A fitted model's guesses for materials that may not exist (not first-principles results)

orthorhombic In3Zr7N2 (space group No. 65) was studied in ML-r2SCAN, where its enthalpy of formation equals -0.9 eV/atom. Within ML-r2SCAN+rVV10, the (211) orthorhombic Rb2Cs2O surface (space group No. 55) is found to have a WF of 1.9 eV. BaCo2Ru2O8 (space group R-3) was studied in ML-r2SCAN+U (remark: without LO-TO splitting), where its highest-frequency Γ mode without LO–TO splitting equals 715 cm⁻¹. Within ML-r2SCAN, glassy Ge0.06Sb0.28Se0.08S0.58 (remark: a learned potential made the glass) is found to have a low-frequency dielectric constant of 16. Within ML-r2SCAN0, Ca3GeO5 (space group R32) (remark: without LO-TO splitting) is found to have a highest-frequency Γ mode without LO–TO splitting of 802 cm⁻¹. Within ML-r2SCAN+rVV10, Li2O(111) on a Co2FeGa(110) substrate (remark: this method failed a lab check) is found to have an ideal work of separation (W_sep) of 0.6 J/m². Within ML-HSE06+D3, monoclinic Nb3CS3 (space group No. 11) is found to have an estimated band-gap energy of 0.0 eV. Within ML-r2SCAN, trigonal ordered HfZn0.5Cd0.5PN (space group No. 143) is found to have an enthalpy of formation of -1.0 eV/atom. Within an ML model of a dielectric-dependent hybrid + spin-orbit coupling, the interface of BaZr0.25Ti0.75O3 with PbTiO3, coherently strained to (001)-oriented BaSnO3 (remark: this method failed a lab check) is found to have a conduction-band edge of PbTiO3 above that of BaZr0.25Ti0.75O3 of 0.0 eV. A Se vacancy in hexagonal ordered W0.5Mo0.5Se2 (space group No. 187) (optimal growth conditions for forming the defect) was studied in ML-r2SCAN+rVV10 with HSE06 band edges (remark: further charges may be stable), where its energy of defect formation with the Fermi level at the gap centre equals 2.2 eV. Within ML-r2SCAN, the (131) orthorhombic ordered Ge0.5Si0.5 surface (space group No. 63) is found to have a WF of 4.7 eV. monoclinic CaBaGeS4 (space group No. 11) was studied in ML-r2SCAN, where its estimated band-gap energy equals 2.7 eV.